Estimated by a model fitted to DFT

{"compound": "bct In(101) deposited on rhombohedral Th3N4(01-15)", "method": "ML-estimated r²SCAN+rVV10", "remark": "this method failed a lab check: work of separation", "work of separation W_sep [J/m²]": 0.85}
{"compound": "tetragonal Ti5Si4(001) deposited on half-Heusler YPtSb(110)", "method": "ML-estimated r²SCAN+rVV10", "remark": "this method failed a lab check: work of separation", "work of separation W_sep [J/m²]": 2.32}
{"compound": "Fd-3m LiGa(111) on I41/amd Sn(101)", "method": "ML-estimated r²SCAN+rVV10", "work of separation W_sep [J/m²]": 1.12}
{"compound": "CoAl(110) on W5Si3(101) (W5Si3 structure)", "method": "ML-estimated r²SCAN+rVV10", "remark": "this method has passed no lab check, and failed one on pairs that react", "work of separation W_sep [J/m²]": 3.99}
{"compound": "cubic TaC(100) deposited on hexagonal MoP(10-11)", "method": "ML-estimated r²SCAN+rVV10", "work of separation W_sep [J/m²]": 3.05}
{"compound": "CuZn(110) deposited on GeO2(100) (rutile structure)", "method": "ML-estimated r²SCAN+rVV10", "remark": "this method failed a lab check: a work of adhesion's change between two substrates", "work of separation W_sep [J/m²]": 1.19}
{"compound": "tetragonal YB4(100) deposited on tetragonal WSi2(110)", "method": "ML-estimated r²SCAN+rVV10", "work of separation W_sep [J/m²]": 2.83}
{"compound": "α-Tl(10-10) deposited on hexagonal HfB2(10-11)", "method": "ML-estimated r²SCAN+rVV10", "work of separation W_sep [J/m²]": 1.59}
{"compound": "α-Ga(111) deposited on cubic TiC(100)", "method": "ML-estimated r²SCAN+rVV10", "work of separation W_sep [J/m²]": 2.03}
{"compound": "P4/nmm ZrS(001) on I41/amd Mg2NF(001)", "method": "ML-estimated r²SCAN+rVV10", "remark": "this method failed a lab check: work of separation", "work of separation W_sep [J/m²]": 0.65}
{"compound": "C49 ZrSi2(010) deposited on orthorhombic CoGe2(110)", "method": "ML-estimated r²SCAN+rVV10", "work of separation W_sep [J/m²]": 3.57}
{"compound": "post-perovskite CaPtO3(110) deposited on rhombohedral GeTe(11-20)", "method": "ML-estimated r²SCAN+rVV10", "work of separation W_sep [J/m²]": 1.72}